# Machine-learning estimates for materials that may not exist (not calculations)

When Cr7La16GeSb16 [P1] is calculated with ML-DFT-r2SCAN, the plasma frequency is 1.09 eV.
When glassy 85.7SiO2–12.2ZrO2–2P2O5 (mol%) is calculated with ML-DFT-r2SCAN (remark: a learned potential made the glass), the static dielectric constant is 4.68.